# ML estimates for known or invented materials (not calculations)

[ML-r2SCAN with hybrid band edges] AlGaAs2–a-La0.6B0.4O1.5 interface (remark: a learned potential made the glass; this method failed a lab check): conduction band offset (insulator relative to the semiconductor) = 1.8 eV
[ML-r2SCAN with hybrid band edges] 4H-SiC–a-Ta0.7Tm0.3O2.2 interface (remark: a learned potential made the glass; this method failed a lab check; 4f levels left out): conduction band offset (insulator relative to the semiconductor) = 0.3 eV
[ML-r2SCAN with hybrid band edges] amorphous Be0.9Y0.1O0.64N0.27 on 4H-SiC (remark: a learned potential made the glass; this method failed a lab check): conduction band offset (insulator relative to the semiconductor) = 1.3 eV
[ML-r2SCAN with hybrid band edges] ML WS2–a-BaO interface (remark: a learned potential made the glass; this method failed a lab check): conduction band offset (insulator relative to the semiconductor) = 2.4 eV
[ML-r2SCAN with hybrid band edges] GaN–a-Al0.5Zr0.5O1.07N0.46 interface (remark: a learned potential made the glass; this method failed a lab check): conduction band offset (insulator relative to the semiconductor) = 1.2 eV
[ML-r2SCAN with hybrid band edges] 3C-SiC–a-Al0.6Si0.4O1.7 interface (remark: a learned potential made the glass; this method failed a lab check): conduction band offset (insulator relative to the semiconductor) = 2.9 eV
[ML-r2SCAN with hybrid band edges] GaN–a-Nb0.8Mg0.2O1.89N0.21 interface (remark: a learned potential made the glass; this method failed a lab check): conduction band offset (insulator relative to the semiconductor) = 0.7 eV
[ML-r2SCAN with hybrid band edges] 4H-SiC–a-LuPrO3 interface (remark: a learned potential made the glass; this method failed a lab check; 4f levels left out): conduction band offset (insulator relative to the semiconductor) = -0.1 eV